# A fitted model's guesses for known or invented materials (not calculations)

According to ML-r2SCAN meta-GGA, a single iron impurity atom in Ru (space group #194) has a solution energy relative to the elemental solute of 0.4 eV.

At the ML-HSE06 with spin–orbit coupling level, the Al0.125In0.875As/InP heterojunction, pseudomorphic on InAs(001) (remark: this method failed a lab check) shows a CBM of InP relative to In0.875Al0.125As of 0.3 eV.

At the ML-r2SCAN+rVV10 level, the (0001) surface of K8Mg3Te7Se6 (space group R3m) shows an ionization potential (IP) of 3.6 eV.

According to ML-r2SCAN+rVV10 with HSE06 band edges, Ag on Nb's site in NbAg3Se4 (space group P-4m2) (in the growth that favours it most) (remark: further charges may be stable) has an E_form (E_F at midgap) of 1.9 eV.

At the ML-r2SCAN with HSE06 band edges level, a S_O center in Ga12O17S (space group #8) (defect formation energy minimized over growth conditions) (remark: further charges may be stable) shows an E_form (E_F at midgap) of 0.9 eV.

At the ML-r2SCAN+rVV10 level, GaTiNbMo2O12 (space group #143) shows a shear elastic modulus of 39 GPa.

According to ML-r2SCAN meta-GGA, CrHf3Ge (space group #8) has a heat of formation of -0.3 eV atom⁻¹.

According to ML-DD-r2SCANH with spin-orbit coupling, C12H12CdO6 (space group #15) has a predicted bandgap of 5.7 eV.

According to ML-r2SCAN meta-GGA, a crystalline Ir3Hf electrode on amorphous HfO2, with 4.5 interfacial O atoms per nm² (remark: a learned potential made the glass) has a work of separation W_sep without relaxation of 3.8 J/m².

According to ML-r2SCAN+rVV10, glassy SiGeBOx (Si:Ge:B = 53:29:18) (remark: a learned potential made the glass) has a gravimetric density of 2.6 g/cm³.

According to ML-HSE06 hybrid DFT, a V_Ge center in Sc2Ge2Se5 (space group #14) (remark: further charges may be stable) has a (−/0) defect level above the top of the valence band of 0.1 eV.

According to ML-r2SCAN meta-GGA, ordered Al0.5Ga0.5ZnCdAgS4 (space group #2) has a bulk elastic modulus of 65 GPa.

According to ML-r2SCAN meta-GGA, YbAgGa2 (space group #62) has a heat of formation of -0.5 eV atom⁻¹.

According to ML-r2SCAN+U, Cs2VCrBiCl10 (space group #14) (remark: without LO-TO splitting) has an ω_max(Γ) of 342 cm^-1.

According to ML-r2SCAN+rVV10 with HSE06 band edges, the TiN(100)/Ba2HfS4(001) interface (remark: this method failed a lab check) has an n-SBH of -0.5 eV.

According to ML-HSE06 hybrid DFT, Mg2Sc3Zn4InSe12 (space group P31) has an electronic part of the relative permittivity (ε_el) of 6.4.